Estimates, from a fitted model

// Nb3ZnFe2I3O10: ML-estimated high-frequency dielectric constant is 5.3
// BiCu3.94Mn3.06O12: ML-estimated high-frequency dielectric constant is 19